| crystal | symmetry | case | functional | remark | result |
|---|---|---|---|---|---|
| MnCdTl2F6 | #225 | - | ML-r2SCAN | - | enthalpy of formation -2.4 eV atom⁻¹ |
| lanthanum oxyfluoride | #139 | - | ML-r2SCAN | - | high-frequency relative permittivity 3.4 |
| CoTcGe4 | #140 | - | ML-PBEsol | - | bulk modulus K 154 GPa |
| K2Cu3Si4O8Te2 | P-3m1 | - | ML-r2SCAN | - | predicted energy gap 0.0 eV |
| melt-quenched amorphous Ga0.34Ge0.3Te0.36 | - | - | ML-r2SCAN with HSE06's shift | a learned potential made the glass; this method failed a lab check | predicted optical band gap (Tauc) 0.7 eV |
| Sb3AsS6 | #26 | - | ML-r2SCAN, averaged at 300 K, over all directions | - | ⟨m_h*⟩ 1.4 m_e |
| CoBa2TeO6 | #225 | at 300 kelvin | ML-r2SCAN+U | - | k_L (no isotope scattering) 6 W/(m·K) |
| Zn0.0625Cd0.9375Te/InAs0.125P0.875 on GaSb(001) | - | - | ML-HSE06 + spin-orbit coupling | this method failed a lab check | valence-band edge of the first layer above that of the second layer 0.3 eV |
| MnBa2Ge2O7Cl | #55 | - | ML-HSE06 | - | enthalpy of formation -2.3 eV atom⁻¹ |
| copper indium telluride | #122 | N_{Te} defect | ML-HSE06 | further charges may be stable | (0/−1) level relative to the valence band maximum 0.0 eV |
| Co2P/BP(110) Schottky junction | - | - | ML-r2SCAN | - | interfacial energy 1.9 J m⁻² |
| Sn2Pt(311) surface | #64 | - | ML-r2SCAN | - | WF 4.5 eV |